ML-r2SCAN+rVV10 gives Ra₂LaBe₃AgPt₃Se₁₃ (P2/m, #10) an estimated least direct gap slope with log volume of 1.52 eV. ML-r²SCAN gives Pb₅Cu₂O₈ (I4/mmm, #139) (T/K = 300) a lattice thermal conductivity in 100 nm grains of 1.65 W/(m K). ML-r2SCAN and r2SCAN+rVV10 gives MgBi₂Se₄ (I-42m, #121) an electronic polarisability of 36.8 Å³ per formula unit. ML-r2SCAN+U shifted to the HSE06 gap predicts that Sr₄Fe₂TeSeO₁₂ (C2/m, #12) has a direct absorption at 589 nm of 0.0 per μm.